# Properties predicted by machine learning for materials that may not exist (not simulated directly)

ML-r2SCAN run on Au3Tl/amorphous SiO2 (remark: a learned potential made the glass; this method failed a lab check) finished: effective work function (EWF) = 4.0 eV
ML-r2SCAN run on TiZr/amorphous Al2O3, with 7 interfacial O atoms per nm² (remark: a learned potential made the glass; this method failed a lab check) finished: effective work function (EWF) = 3.5 eV
ML-r2SCAN run on crystalline OsPb/amorphous Al2O3 (remark: a learned potential made the glass; this method failed a lab check) finished: effective work function (EWF) = 4.1 eV
ML-r2SCAN run on crystalline V3Pt/amorphous ZrO2, with 2 interfacial O atoms per nm² (remark: a learned potential made the glass; this method failed a lab check) finished: effective work function (EWF) = 3.9 eV
ML-r2SCAN run on AlFe/amorphous HfO2 (remark: a learned potential made the glass; this method failed a lab check) finished: effective work function (EWF) = 3.5 eV
ML-r2SCAN run on Hf3Ta/amorphous HfSiO4 (remark: a learned potential made the glass; this method failed a lab check) finished: effective work function (EWF) = 3.9 eV
ML-r2SCAN run on Al3Zr/amorphous HfO2, with 7 interfacial O atoms per nm² (remark: a learned potential made the glass; this method failed a lab check) finished: effective work function (EWF) = 3.5 eV
ML-r2SCAN run on Au3Hf on amorphous HfSiO4 (remark: a learned potential made the glass; this method failed a lab check) finished: effective work function (EWF) = 4.3 eV
ML-r2SCAN run on crystalline V3ZrN4/amorphous HfSiO4 (remark: a learned potential made the glass; this method failed a lab check) finished: effective work function (EWF) = 4.0 eV
ML-r2SCAN run on ScTi/amorphous HfSiO4, with 2 interfacial O atoms per nm² (remark: a learned potential made the glass; this method failed a lab check) finished: effective work function (EWF) = 3.7 eV
ML-r2SCAN run on Ba3Al/amorphous Al2O3 (remark: a learned potential made the glass; this method failed a lab check) finished: effective work function (EWF) = 3.2 eV
ML-r2SCAN run on WRu on amorphous HfO2 (remark: a learned potential made the glass; this method failed a lab check) finished: effective work function (EWF) = 4.1 eV
ML-r2SCAN run on crystalline Os3Ru on amorphous Al2O3 (remark: a learned potential made the glass; this method failed a lab check) finished: effective work function (EWF) = 4.9 eV
ML-r2SCAN run on CdPd on amorphous HfO2 (remark: a learned potential made the glass; this method failed a lab check) finished: effective work function (EWF) = 4.2 eV
ML-r2SCAN run on Ir3Ta/amorphous Al2O3 (remark: a learned potential made the glass; this method failed a lab check) finished: effective work function (EWF) = 4.7 eV
ML-r2SCAN run on largely disordered Mo3Ca/amorphous ZrO2 (remark: a learned potential made the glass; this method failed a lab check) finished: effective work function (EWF) = 3.6 eV
ML-r2SCAN run on largely disordered Y/amorphous HfSiO4, with 7 interfacial O atoms per nm² (remark: a learned potential made the glass; this method failed a lab check) finished: effective work function (EWF) = 3.6 eV
ML-r2SCAN run on crystalline Hf3MoC4/amorphous HfO2 (remark: a learned potential made the glass; this method failed a lab check) finished: effective work function (EWF) = 4.1 eV
ML-r2SCAN run on GaPb/amorphous ZrO2 (remark: a learned potential made the glass; this method failed a lab check) finished: effective work function (EWF) = 4.1 eV
ML-r2SCAN run on Nb3Ta/amorphous ZrO2 (remark: a learned potential made the glass; this method failed a lab check) finished: effective work function (EWF) = 3.9 eV
ML-r2SCAN run on Rh3Au/amorphous ZrO2 (remark: a learned potential made the glass; this method failed a lab check) finished: effective work function (EWF) = 4.8 eV
ML-r2SCAN run on Pd3Pb/amorphous ZrO2 (remark: a learned potential made the glass; this method failed a lab check) finished: effective work function (EWF) = 4.5 eV
ML-r2SCAN run on crystalline HfZrC2 on amorphous Al2O3 with 4.5 O/nm² between them (remark: a learned potential made the glass; this method failed a lab check) finished: effective work function (EWF) = 3.6 eV
ML-r2SCAN run on Sr3Al/amorphous Al2O3 (remark: a learned potential made the glass; this method failed a lab check) finished: effective work function (EWF) = 3.2 eV